Q: What does ML-r2SCAN+rVV10 with HSE06 band edges give for Al3Sc (111)/KTaO3 (110)?
A: The n-type SBH is -0.51 eV.

Task: estimate the ML-r2SCAN+rVV10 with HSE06 band edges result for Ti (0001)/Zr-terminated CaZrO3 (010).
Answer: n-type SBH 1.28 eV

Task: estimate the ML-r2SCAN+rVV10 with HSE06 band edges result for Re (0001)/Ta2O5 (110).
Answer: n-type SBH 1.57 eV

Q: What does ML-r2SCAN+rVV10 with HSE06 band edges give for Na (110)/MgWO4 (010)?
A: The n-type SBH is 0.29 eV.

Task: estimate the ML-r2SCAN+rVV10 with HSE06 band edges result for Ru (0001)/Li3PO4 (010).
Answer: n-type SBH 4.16 eV

Task: estimate the ML-r2SCAN+rVV10 with HSE06 band edges result for Pt3Sn (111)/Ta3N5 (011).
Answer: n-type SBH 0.43 eV

Q: What does ML-r2SCAN+rVV10 with HSE06 band edges give for Sn (100)/KCl (001)?
A: The n-type SBH is 3.16 eV.

Task: estimate the ML-r2SCAN+rVV10 with HSE06 band edges result for Bi (0001)/BaF2 (111).
Answer: n-type SBH 3.86 eV

Q: What does ML-r2SCAN+rVV10 with HSE06 band edges give for Ta(110) on MgO(001) (rock salt structure)?
A: The n-type SBH is 2.67 eV.

Task: estimate the ML-r2SCAN+rVV10 with HSE06 band edges result for Sr(111) on Li2SiO3(100) (lithium metasilicate structure).
Answer: n-type SBH 1.32 eV

Task: estimate the ML-r2SCAN+rVV10 with HSE06 band edges result for TiN(001) on CaSnO3(001) (orthorhombic perovskite structure).
Answer: n-type SBH 0.24 eV

Task: estimate the ML-r2SCAN+rVV10 with HSE06 band edges result for Pt(111) on TiO2-ended BaTiO3(001) (cubic perovskite structure).
Answer: n-type SBH 0.54 eV